crystal	symmetry	theory	onset of direct absorption at 10 per μm [eV]
W₃OsMn₄O₁₄	P3̄m1, trigonal	ML-r²SCAN shifted to the HSE06 gap	2.57
TiZrRbN₃	Cmcm, orthorhombic	ML-r²SCAN shifted to the HSE06 gap	2.63